- Ge0.9375Sn0.0625/Si0.25Ge0.75 on Si0.78125Ge0.21875(001): ML-HSE06 + SOC (remark: this method failed a lab check) electron barrier from the first layer into the second -0.06 eV
- In0.1875Al0.8125As/In0.375Ga0.625P on In0.5Ga0.5Sb(001): ML-HSE06 + SOC (remark: this method failed a lab check) electron barrier from the first layer into the second -0.41 eV
- InGaAs (In fraction 0.125)–GaAsSb (Sb fraction 0.25) heterointerface on a (001) AlP0.5Sb0.5 substrate: ML-HSE06 + SOC (remark: this method failed a lab check) electron barrier from the first layer into the second 0.16 eV
- Al0.125Ga0.875As0.5625Sb0.4375–GaAsSb (Sb fraction 0.3125) heterointerface on a (001) InAs0.75P0.25 substrate: ML-HSE06 + SOC (remark: this method failed a lab check) electron barrier from the first layer into the second -0.20 eV
- GaAsP (P fraction 0.5625)–AlGaAs (Al fraction 0.4375) heterointerface on a (001) In0.875Al0.125P substrate: ML-HSE06 + SOC (remark: this method failed a lab check) electron barrier from the first layer into the second 0.17 eV
- In0.5625Al0.1875Ga0.25As–AlGaAs (Al fraction 0.8125) heterointerface on a (001) AlAs0.4375P0.5625 substrate: ML-HSE06 + SOC (remark: this method failed a lab check) electron barrier from the first layer into the second 0.28 eV
- InGaAs (In fraction 0.75)–AlAsSb (Sb fraction 0.25) heterointerface on a (001) InP substrate: ML-HSE06 + SOC (remark: this method failed a lab check) electron barrier from the first layer into the second 0.84 eV
- Al0.6875Ga0.3125As0.5625P0.4375–In0.1875Al0.1875Ga0.625P heterointerface on a (110) Si0.78125Ge0.21875 substrate: ML-HSE06 + SOC (remark: this method failed a lab check) electron barrier from the first layer into the second 0.19 eV
- GaAsSb (Sb fraction 0.625)–Ge heterointerface on a (001) Si0.75Ge0.25 substrate: ML-HSE06 + SOC (remark: this method failed a lab check) electron barrier from the first layer into the second -0.02 eV
- Ge/Si0.3125Ge0.6875 on Ge0.875Sn0.125(001): ML-HSE06 + SOC (remark: this method failed a lab check) electron barrier from the first layer into the second -0.11 eV
- AlGaAs (Al fraction 0.9375)–Al0.0625Ga0.9375As0.75Sb0.25 heterointerface on a (110) Ge substrate: ML-HSE06 + SOC (remark: this method failed a lab check) electron barrier from the first layer into the second 0.01 eV
- MgZnO (Mg fraction 0.3125)–AlGaN (Al fraction 0.0625) heterointerface on a (0001) Al0.1875Ga0.8125N substrate: ML-HSE06 + SOC (remark: this method failed a lab check) electron barrier from the first layer into the second 0.00 eV
- ZnTe–AlAsSb (Sb fraction 0.625) heterointerface on a (001) InP substrate: ML-HSE06 + SOC (remark: this method failed a lab check) electron barrier from the first layer into the second -0.43 eV
- Si0.03125Sn0.96875/Ge on InP(001): ML-HSE06 + SOC (remark: this method failed a lab check) electron barrier from the first layer into the second -0.40 eV
- Al0.9375Ga0.0625As0.6875P0.3125–GaSb heterointerface on a (001) GaSb substrate: ML-HSE06 + SOC (remark: this method failed a lab check) electron barrier from the first layer into the second 0.36 eV
- In0.5Ga0.5P0.9375Sb0.0625–Zn0.5625Cd0.4375S0.8125Te0.1875 heterointerface on a (001) GaAs substrate: ML-HSE06 + SOC (remark: this method failed a lab check) electron barrier from the first layer into the second -0.24 eV
- GaSb–Hg0.3125Mg0.6875S0.5Te0.5 heterointerface on a (001) In0.375Al0.625As substrate: ML-HSE06 + SOC (remark: this method failed a lab check) electron barrier from the first layer into the second -0.42 eV
- Zn0.125Cd0.875S0.1875Se0.5Te0.3125–CdMgTe (Cd fraction 0.4375) heterointerface on a (001) Zn0.375Cd0.625Te substrate: ML-HSE06 + SOC (remark: this method failed a lab check) electron barrier from the first layer into the second 1.05 eV
- SiGe (Ge fraction 0.96875)–ZnSTe (Te fraction 0.4375) heterointerface on a (001) GaAs substrate: ML-HSE06 + SOC (remark: this method failed a lab check) electron barrier from the first layer into the second 0.33 eV
- SiGe (Ge fraction 0.1875)–Si0.6875Ge0.1875Sn0.125 heterointerface on a (001) GaAs substrate: ML-HSE06 + SOC (remark: this method failed a lab check) electron barrier from the first layer into the second 0.28 eV
- HgSe/ZnS0.75Se0.25 on ZnSe(001): ML-HSE06 + SOC (remark: this method failed a lab check) electron barrier from the first layer into the second 1.65 eV
- CdSe–ZnCdSe (Zn fraction 0.0625) heterointerface on a (001) GaSb substrate: ML-HSE06 + SOC (remark: this method failed a lab check) electron barrier from the first layer into the second 0.03 eV
- InGaAs (In fraction 0.125)–In0.3125Al0.6875As0.5625Sb0.4375 heterointerface on a (001) GaAs substrate: ML-HSE06 + SOC (remark: this method failed a lab check) electron barrier from the first layer into the second 0.28 eV
- In0.125Ga0.875As0.6875P0.3125–InAlAs (In fraction 0.125) heterointerface on a (001) GaAs substrate: ML-HSE06 + SOC (remark: this method failed a lab check) electron barrier from the first layer into the second 0.11 eV
- InAsP (P fraction 0.375)–In0.1875Al0.25Ga0.5625Sb heterointerface on a (001) In0.25Al0.75Sb substrate: ML-HSE06 + SOC (remark: this method failed a lab check) electron barrier from the first layer into the second 0.83 eV
- InGaAs (In fraction 0.1875)–AlAsP (P fraction 0.4375) heterointerface on a (001) GaAs0.625P0.375 substrate: ML-HSE06 + SOC (remark: this method failed a lab check) electron barrier from the first layer into the second -0.01 eV
- AlGaAs (Al fraction 0.125)–GaAsP (P fraction 0.0625) heterointerface on a (001) Al0.25Ga0.75As substrate: ML-HSE06 + SOC (remark: this method failed a lab check) electron barrier from the first layer into the second -0.04 eV
- InGaP (In fraction 0.4375)–In0.75Al0.25As0.5P0.5 heterointerface on a (001) GaP0.625Sb0.375 substrate: ML-HSE06 + SOC (remark: this method failed a lab check) electron barrier from the first layer into the second -0.20 eV
- Ge–SiGe (Ge fraction 0.15625) heterointerface on a (110) GaAs substrate: ML-HSE06 + SOC (remark: this method failed a lab check) electron barrier from the first layer into the second -0.36 eV
- AlGaAs (Al fraction 0.4375)–In0.25Al0.5Ga0.25As0.875P0.125 heterointerface on a (001) GaAs substrate: ML-HSE06 + SOC (remark: this method failed a lab check) electron barrier from the first layer into the second -0.11 eV
- In0.5625Ga0.4375As/Al0.25Ga0.75As0.125Sb0.875 on InP(001): ML-HSE06 + SOC (remark: this method failed a lab check) electron barrier from the first layer into the second 0.95 eV
- InP–AlGaSb (Al fraction 0.5) heterointerface on a (001) GaSb substrate: ML-HSE06 + SOC (remark: this method failed a lab check) electron barrier from the first layer into the second 0.88 eV